Estimated by a model fitted to DFT

## In(101) on SiC(10−10) (4H structure)
ML-r2SCAN+rVV10 results
remark: this method failed its lab check
W$_{sep}$: 2.12 J/m²

## Fe$_2$B(101) (I4/mcm) grown on TiPtGe(110) (F$\bar{4}$3m)
ML-r2SCAN+rVV10 results
remark: this method failed a lab check: work of separation
W$_{sep}$: 3.8 J/m²

## P63/mmc WB2(0001) on C2/c CaGa4O7(20-1)
ML-r2SCAN+rVV10 results
remark: this method failed a lab check: work of separation
W$_{sep}$: 1.97 J/m²

## P63/mmc CrSb(0001) on R-3c Ga2O3(0001)
ML-r2SCAN+rVV10 results
remark: this method failed a lab check: work of separation
W$_{sep}$: 1.54 J/m²

## Immm Nb3B4(101) on C2/m Sc2Si2O7(110)
ML-r2SCAN+rVV10 results
remark: this method failed a lab check: work of separation
W$_{sep}$: 1.69 J/m²

## Zr(10$\bar{1}$1) (P6$_3$/mmc) grown on WSi$_2$(001) (I4/mmm)
ML-r2SCAN+rVV10 results
W$_{sep}$: 4.28 J/m²

## Li$_2$S(111) (Fm$\bar{3}$m) grown on InP(111)A (F$\bar{4}$3m)
ML-r2SCAN+rVV10 results
W$_{sep}$: 0.79 J/m²

## HfO$_2$(111) (Fm$\bar{3}$m) grown on GaN(111)B (F$\bar{4}$3m)
ML-r2SCAN+rVV10 results
W$_{sep}$: 3.08 J/m²

## Ru(0001) on V-ended V3Si(001) (A15 structure)
ML-r2SCAN+rVV10 results
remark: this method has passed no lab check, and failed one on pairs that react
W$_{sep}$: 5.11 J/m²

## Ni$_3$Ge(111) (Pm$\bar{3}$m) grown on Zr(0001) (P6$_3$/mmc)
ML-r2SCAN+rVV10 results
W$_{sep}$: 4.3 J/m²

## Y$_5$Si$_3$(10$\bar{1}$0) (P6$_3$/mcm) grown on InTe(100) (Fm$\bar{3}$m)
ML-r2SCAN+rVV10 results
W$_{sep}$: 1.87 J/m²

## TiAl(001) (P4/mmm) grown on CsO(010) (Immm)
ML-r2SCAN+rVV10 results
remark: this method failed a lab check: work of separation
W$_{sep}$: 2.54 J/m²

## P63/mcm Hf5Ge3(10-10) on P63/mmc Ta4AlC3(0001)
ML-r2SCAN+rVV10 results
W$_{sep}$: 4.31 J/m²

## MgWO$_4$(010) (P2/c) grown on AlN(10$\bar{1}$0) (P6$_3$mc)
ML-r2SCAN+rVV10 results
W$_{sep}$: 2.03 J/m²

## Pm-3m HoMg(110) on Pm-3m NdCd(111)
ML-r2SCAN+rVV10 results
W$_{sep}$: 1.98 J/m²

## BaHCl(001) (P4/nmm) grown on Ba$_3$In$_2$O$_6$(001) (I4/mmm)
ML-r2SCAN+rVV10 results
W$_{sep}$: 0.58 J/m²

## Nb$_6$C$_5$(110) (C2/m) grown on NdCd(100) (Pm$\bar{3}$m)
ML-r2SCAN+rVV10 results
W$_{sep}$: 3.2 J/m²

## Mg(0001)/Si-ended 312 MAX-structured Ti$_3$SiC$_2$(0001)
ML-r2SCAN+rVV10 results
remark: this method has passed no lab check, and failed one on pairs that react
W$_{sep}$: 1.86 J/m²

## Na(100) (Im$\bar{3}$m) grown on Ni$_3$Ge(111) (Pm$\bar{3}$m)
ML-r2SCAN+rVV10 results
W$_{sep}$: 1.42 J/m²

## MgH$_2$(100) (P4$_2$/mnm) grown on KTbS$_2$(10$\bar{1}$4) (R$\bar{3}$m)
ML-r2SCAN+rVV10 results
W$_{sep}$: 0.51 J/m²

## In(101) (I4/mmm) grown on KErS$_2$(10$\bar{1}$4) (R$\bar{3}$m)
ML-r2SCAN+rVV10 results
remark: this method failed a lab check: work of separation
W$_{sep}$: 0.6 J/m²

## Ho(0001) (P6$_3$/mmc) grown on BaCO$_3$(001) (Pnma)
ML-r2SCAN+rVV10 results
remark: this method failed a lab check: work of separation
W$_{sep}$: 0.99 J/m²

## AgMg(110)/β-YF3-structured YF$_3$(001)
ML-r2SCAN+rVV10 results
remark: this method failed a lab check: a work of adhesion's change between two substrates
W$_{sep}$: 0.68 J/m²

## AlB$_2$(0001) (P6/mmm) grown on Mo$_3$Si(100) (Pm$\bar{3}$n)
ML-r2SCAN+rVV10 results
W$_{sep}$: 3.7 J/m²